Estimates, from a fitted model

compound | ML-estimated fundamental band gap [electron volts]
Li2CaV4O12 | 2.84
InSb0.83P0.17 | 0.22
CaLa2Ti2.1Sn0.9O10 | 3.50
Pb0.9Al0.1Te (Fm-3m) | 0.44
OsAsSe | 0.99
LiTe2 | 0.79
TiCd3Te3Pd2Se4 | 0.70
LaCsF4 (C2/c) | 9.23
BaGdCuAs3 | 0.48
Fe2BP2.55Sb0.45O12 | 3.22
Cd0.94Zn0.06Ga2S4 | 3.45
Rb3Ga3Ge7S20 | 3.22
FeH12Br0.04Cl1.96O6 | 3.65
Ag2Ga2Te3Se | 1.33
AsAg6S5Br | 1.39
NbAgS3 | 0.84
Rb4In9Ag3Se17 | 1.61
BaCaZnSb2 | 0.56
As0.59V0.41O2 | 1.93
CrPF6 | 3.96
Tl4PbSe2.54S0.46 | 0.50
PbBi0.1Sb1.9Te4 | 0.24
Li1.9H0.1PtO3 | 2.28
LaHg0.6Cd2.4P3 | 0.69
BaZrS0.7Se2.3 | 1.38
NaInS1.22Se0.78 | 2.64
Rb2LiHoCl6 | 7.26
cesium magnesium bromide | 6.54
Rb3P | 0.87
Li2KSb | 1.49
Li1.7Na0.3PtO3 (C2/m) | 2.24
Ca3B6H2O13 | 6.79